crystal & space group & method & estimated VBM–CBM gap [eV] \\
\hline
tetragonal PtCoNaO4 & I4mm & ML-HSE & 2.82 \\
orthorhombic Al3KSiSb2 & Imm2 & ML-GW (G0W0 from r2SCAN) & 1.09 \\
monoclinic PuUNa2Te4 & P2/m & ML-HSE & 0.60 \\
trigonal GaNi6Te8Br3 & P-3m1 & ML-HSE & 0.00 \\
orthorhombic Li4SiTe4 & Pnma & ML-HSE & 2.08 \\
cubic LuRbCs2Br6 & Fm-3m & ML-HSE & 5.62 \\
LaAg2F5 & Pnma & ML-GW (G0W0 from HSE06) & 5.70 \\
monoclinic SiCuZnSnTe4 & Cc & ML-HSE & 0.66 \\